Machine-learning estimates, not calculations

formula  method  work of separation per unit area [J/m^2]
I4/mmm VNi3(001) on Fm-3m Rh2P(111)  estimated r²SCAN+rVV10  3.72
NiSb (101̄0)/AlB₂ (0001) interface  estimated r²SCAN+rVV10  1.41
cubic LaAlO₃ (110)/InAs (110) interface  estimated r²SCAN+rVV10  0.54
Sn (101)/Ti₆O (0001) interface  estimated r²SCAN+rVV10  3.1